formula & symmetry & method & result \\
\hline
(110) Ca$_5$Ge$_2$N$_6$ surface & C2/c, monoclinic & ML-r2SCAN & ionisation energy 3.19 eV \\
Ce(MnO$_3$)$_2$ & P2$_1$/c, monoclinic & ML-r2SCAN & hole effective mass 4.5 m_0 \\